Estimated by a model fitted to DFT

P6₃/m Nb₃S₄ (101̄0) on a Pm3̄m HoHg (100) substrate
functional: ML-estimated r2SCAN+rVV10
W_sep: 2.51 J/m2

Pnma Sb2Se3(101) on I4/mmm Bi2O2Se(103)
functional: ML-estimated r2SCAN+rVV10
W_sep: 0.47 J/m2